## In₃CuHg₂Ir₂S₁₀ in Pmn2₁
ML-r2SCAN+rVV10 shifted to the HSE06 gap results
n(589 nm): 3.5

## C6H7BrINO4 in P-1
ML-r2SCAN+rVV10 shifted to the HSE06 gap results
n(589 nm): 1.9

## C6H9N3O2 in P21
ML-r2SCAN+rVV10 shifted to the HSE06 gap results
n(589 nm): 1.7

## C₁₈H₃₈N₄O₈ in P1̄
ML-r2SCAN+rVV10 shifted to the HSE06 gap results
n(589 nm): 1.6

## Ca₃GeTe₄ in R3m
ML-r2SCAN+rVV10 shifted to the HSE06 gap results
n(589 nm): 3.8

## Na3Ce2LaSe6 in C2/m
ML-r2SCAN shifted to the HSE06 gap results
n(589 nm): 2.2

## C₇H₇IO in Pca2₁
ML-r2SCAN+rVV10 shifted to the HSE06 gap results
n(589 nm): 1.9

## Ti2(SO4)3 in R-3
ML-r2SCAN+U shifted to the HSE06 gap results
n(589 nm): 1.7

## Hg₂TiO₄ in C2/c
an ML model of an independent-particle absorption spectrum (r2SCAN, shifted to HSE06's gap) results
n(589 nm): 2.5

## O₂₈H₄₀N₂ in P1̄
ML-r2SCAN+rVV10 shifted to the HSE06 gap results
n(589 nm): 1.5

## FeIn2Se3S in P1
ML-r2SCAN shifted to the HSE06 gap results
n(589 nm): 2.7

## Nd₂Se₃ in Pnma
ML-r2SCAN shifted to the HSE06 gap results
n(589 nm): 3.2

## C₁₀H₄Fe₂O₇Mo in Pc
ML-r2SCAN+rVV10 shifted to the HSE06 gap results
n(589 nm): 2.0

## CaNiMoO(TaO4)2 in Pnma
ML-r2SCAN+U shifted to the HSE06 gap results
n(589 nm): 2.4

## K3Rb3Pa2Se8 in Cmmm
ML-r2SCAN+rVV10 shifted to the HSE06 gap results
n(589 nm): 2.4

## LiSr₂MnH₆ in Fm3̄m
ML-r2SCAN shifted to the HSE06 gap results
n(589 nm): 2.2

## Cs₈Zn₄Re₄Si₉Pb₂ in Amm2
ML-r2SCAN shifted to the HSE06 gap results
n(589 nm): 3.6

## C₁₄H₁₉IN₂ in P1̄
ML-r2SCAN+rVV10 shifted to the HSE06 gap results
n(589 nm): 1.8

## K₂ScCrS₄ in P2/m
ML-r2SCAN shifted to the HSE06 gap results
n(589 nm): 2.5

## Li₂PaBr₄Cl₂ in C2/m
ML-r2SCAN+rVV10 shifted to the HSE06 gap results
n(589 nm): 1.8

## Zn₃Mn₃O₄(AlO₃)₂ in P1
ML-r2SCAN+U shifted to the HSE06 gap results
n(589 nm): 2.2

## Fr₂CdH₅ in R3m
ML-r2SCAN shifted to the HSE06 gap results
n(589 nm): 1.9

## K3TmF6 in Fm-3m
ML-r2SCAN+U shifted to the HSE06 gap results
n(589 nm): 1.4

## KLaMgBr6 in P-31c
ML-r2SCAN+rVV10 shifted to the HSE06 gap results
n(589 nm): 1.8